Values estimated by a neural network for real and hypothetical materials (not calculations):

With ML-r²SCAN, we obtain for an amorphous SiO₂/HfO₂ gate stack with 75% Na–25% Ti oxide dipole layer (remark: a learned potential made the glass; this method failed a lab check; the HfO2 is largely crystalline) a Vth shift of -1.326 V.

With ML-r²SCAN+rVV10 with HSE06 band edges, we obtain for vanadium replacing Mo in monoclinic molybdenum trioxide [P2₁/m, No. 11] (remark: further charges may be stable) a (0/−1) defect level above the top of the valence band of 1.68 eV.

Calculations on amorphous Si56W33Sr11 oxynitride with 39% N with ML-r²SCAN+rVV10 (remark: a learned potential made the glass) yield a Young's modulus E of 97 GPa.

With ML-HSE, we obtain for monoclinic Na₂UPu₂S₆ [C2/m, No. 12] a predicted band gap of 1.99 eV.

With ML-HSE, we obtain for rhombohedral NaScS₂ [R-3m, No. 166] an εs of 13.6.

Calculations on Y_Sr in SrGa₂Si₂O₈ feldspar (at the chemical potential limit most favorable to the defect) with ML-r²SCAN with HSE06 band edges (remark: further charges may be stable) yield a defect formation energy at mid-gap of 0.27 eV.

Calculations on ZnSe/In0.5Al0.5As0.625P0.375 on Ge(110) with ML-HSE06+SOC (remark: this method failed a lab check) yield a valence-band edge of ZnSe above that of In₀.₅Al₀.₅As₀.₆₂₅P₀.₃₇₅ of -0.72 eV.

With ML-r²SCAN, we obtain for hexagonal ScPtP [P-62m, No. 189] a plasma frequency ωp of 1.70 eV.